ML estimates for real and hypothetical materials

Calculations on Mn3Hf on amorphous Al2O3 with 2 O/nm² between them with ML-r2SCAN (remark: a learned potential made the glass) yield a unrelaxed work of separation of 2.90 J/m².
Calculations on AlRh on amorphous HfSiO4 with 2 O/nm² between them with ML-r2SCAN (remark: a learned potential made the glass) yield a unrelaxed work of separation of 1.84 J/m².
With ML-r2SCAN, we obtain for the amorphous SiO<sub>2</sub>–Au<sub>3</sub>Cd interface (remark: a learned potential made the glass) a unrelaxed work of separation of 0.23 J/m².
With ML-r2SCAN, we obtain for CoMo on amorphous HfO2 with 2 O/nm² between them (remark: a learned potential made the glass) a unrelaxed work of separation of 2.83 J/m².
With ML-r2SCAN, we obtain for the amorphous HfSiO<sub>4</sub>–GaIn interface (remark: a learned potential made the glass) a unrelaxed work of separation of 0.30 J/m².
With ML-r2SCAN, we obtain for the amorphous Al<sub>2</sub>O<sub>3</sub>–TaSi<sub>3</sub> interface (remark: a learned potential made the glass) a unrelaxed work of separation of 1.32 J/m².
With ML-r2SCAN, we obtain for crystalline PdW on amorphous ZrO2 (remark: a learned potential made the glass) a unrelaxed work of separation of 2.58 J/m².
With ML-r2SCAN, we obtain for the amorphous Al<sub>2</sub>O<sub>3</sub>–crystalline NbZrN<sub>2</sub> interface (remark: a learned potential made the glass) a unrelaxed work of separation of 1.16 J/m².
Calculations on the amorphous ZrO<sub>2</sub>–Ru<sub>3</sub>Ca interface, interfacial oxygen 7 nm⁻² with ML-r2SCAN (remark: a learned potential made the glass) yield a unrelaxed work of separation of 3.08 J/m².
Calculations on the amorphous HfSiO<sub>4</sub>–crystalline MoTaN<sub>2</sub> interface with ML-r2SCAN (remark: a learned potential made the glass) yield a unrelaxed work of separation of 0.91 J/m².
Calculations on the amorphous Al<sub>2</sub>O<sub>3</sub>–IrLu interface, interfacial oxygen 7 nm⁻² with ML-r2SCAN (remark: a learned potential made the glass) yield a unrelaxed work of separation of 3.30 J/m².
With ML-r2SCAN, we obtain for the amorphous SiO<sub>2</sub>–Si<sub>3</sub>Zr interface (remark: a learned potential made the glass) a unrelaxed work of separation of 0.66 J/m².
Calculations on the amorphous SiO<sub>2</sub>–Sn<sub>3</sub>Pt interface with ML-r2SCAN (remark: a learned potential made the glass) yield a unrelaxed work of separation of 0.04 J/m².
Calculations on the amorphous Al<sub>2</sub>O<sub>3</sub>–Co<sub>3</sub>Pb interface with ML-r2SCAN (remark: a learned potential made the glass) yield a unrelaxed work of separation of 0.21 J/m².
With ML-r2SCAN, we obtain for AlLa on amorphous Al2O3 (remark: a learned potential made the glass) a unrelaxed work of separation of 2.35 J/m².
With ML-r2SCAN, we obtain for the amorphous Al<sub>2</sub>O<sub>3</sub>–crystalline Zn<sub>3</sub>Sc interface, interfacial oxygen 7 nm⁻² (remark: a learned potential made the glass) a unrelaxed work of separation of 3.13 J/m².
With ML-r2SCAN, we obtain for the amorphous HfSiO<sub>4</sub>–Tc<sub>3</sub>Y interface, interfacial oxygen 4.5 nm⁻² (remark: a learned potential made the glass) a unrelaxed work of separation of 2.36 J/m².
With ML-r2SCAN, we obtain for the amorphous HfO<sub>2</sub>–Os<sub>3</sub>Nb interface, interfacial oxygen 4.5 nm⁻² (remark: a learned potential made the glass) a unrelaxed work of separation of 3.01 J/m².
Calculations on the amorphous ZrO<sub>2</sub>–largely disordered Nb<sub>3</sub>Ru interface with ML-r2SCAN (remark: a learned potential made the glass) yield a unrelaxed work of separation of 3.53 J/m².
Calculations on the amorphous SiO<sub>2</sub>–RuTa interface with ML-r2SCAN (remark: a learned potential made the glass) yield a unrelaxed work of separation of 1.72 J/m².
Calculations on crystalline TiN on amorphous ZrO2 with ML-r2SCAN (remark: a learned potential made the glass) yield a unrelaxed work of separation of 2.01 J/m².
Calculations on the amorphous ZrO<sub>2</sub>–crystalline InW interface with ML-r2SCAN (remark: a learned potential made the glass) yield a unrelaxed work of separation of 1.31 J/m².
With ML-r2SCAN, we obtain for the amorphous HfO<sub>2</sub>–largely disordered RuSc interface, interfacial oxygen 2 nm⁻² (remark: a learned potential made the glass) a unrelaxed work of separation of 4.45 J/m².
With ML-r2SCAN, we obtain for the amorphous HfO<sub>2</sub>–Zr<sub>3</sub>Si interface, interfacial oxygen 2 nm⁻² (remark: a learned potential made the glass) a unrelaxed work of separation of 3.64 J/m².
With ML-r2SCAN, we obtain for crystalline Pd on amorphous HfO2 with 4.5 O/nm² between them (remark: a learned potential made the glass) a unrelaxed work of separation of 1.87 J/m².
Calculations on largely disordered BeTa on amorphous SiO2 with ML-r2SCAN (remark: a learned potential made the glass) yield a unrelaxed work of separation of 2.96 J/m².
With ML-r2SCAN, we obtain for Pd3Tc on amorphous ZrO2 with 2 O/nm² between them (remark: a learned potential made the glass) a unrelaxed work of separation of 2.16 J/m².
Calculations on the amorphous SiO<sub>2</sub>–HfY interface with ML-r2SCAN (remark: a learned potential made the glass) yield a unrelaxed work of separation of 3.14 J/m².
Calculations on the amorphous HfO<sub>2</sub>–V<sub>3</sub>Be interface, interfacial oxygen 7 nm⁻² with ML-r2SCAN (remark: a learned potential made the glass) yield a unrelaxed work of separation of 3.12 J/m².
Calculations on the amorphous Al<sub>2</sub>O<sub>3</sub>–Pb<sub>3</sub>Ru interface with ML-r2SCAN (remark: a learned potential made the glass) yield a unrelaxed work of separation of 0.22 J/m².
Calculations on BaTi on amorphous SiO2 with ML-r2SCAN (remark: a learned potential made the glass) yield a unrelaxed work of separation of 2.69 J/m².
With ML-r2SCAN, we obtain for largely disordered SrTa on amorphous Al2O3 (remark: a learned potential made the glass) a unrelaxed work of separation of 3.24 J/m².